Formula & Symmetry & Case & Theory & Remark & Result \\
\hline
W$_4$BiNb$_6$C$_7$ & Cmcm, No. 63 & - & ML-r²SCAN & - & bulk modulus B$_0$ 231 GPa \\
Co(10$\bar{1}$0) contact to GeS monolayer & - & - & ML-r2SCAN+rVV10 & - & W$_{ad}$ (unrelaxed) 2.9 J/m2 \\
Fe3Si on 4H-SiC(000-1) & - & - & ML-r2SCAN with HSE06 band edges & this method failed a lab check & n-type SBH 1.2 eV \\
CaZnS$_2$O$_8$ & P$\bar{3}$, No. 147 & at 300 K & ML-r²SCAN & - & κ$_L$ (isotopically pure) 1.6 W/(m·K) \\
NbC(100) contact to SnS$_2$ monolayer & - & - & ML-r2SCAN+rVV10 with HSE06 band edges & this method failed a lab check & n-type SBH 0.1 eV \\
Mo5ReAsSe7 & P1 & - & ML-r²SCAN & - & shear modulus G 27 GPa \\
Sn(100) on top of ruthenium diboride-structured OsB$_2$(110) & - & - & ML-r2SCAN+rVV10 & this method failed a lab check & W$_{sep}$ 1.8 J/m2 \\
Ga$_5$AgS$_8$ & F$\bar{4}$3m, No. 216 & (331) surface plane, from the bulk band edges & ML-r²SCAN & - & VBM depth below vacuum 5.9 eV \\
amorphous P$_{12.8}$K$_{12.8}$Si$_{10.9}$Li$_{2.3}$O$_{61.2}$ & - & - & ML-r2SCAN+rVV10 & a learned potential made the glass & material density 2.4 g/cm³ \\
Zr$_4$Ba$_4$O$_{11}$ & Pm, No. 6 & neutral O vacancy, O-rich & ML-r2SCAN+rVV10 & - & defect formation enthalpy ΔH$_f$ 6.8 eV \\
AlGaN$_2$(0001)–ScRe$_2$ interface & - & - & ML-r2SCAN with HSE06 band edges & this method failed a lab check & n-type SBH 1.0 eV \\
a-SiO$_2$/a-HfO$_2$ heterostructure with a ternary oxide interlayer of 75 cation% P and 25 cation% In & - & - & ML-r²SCAN & a learned potential made the glass; this method failed a lab check; the HfO2 is largely crystalline & V$_t$ shift -0.39 V \\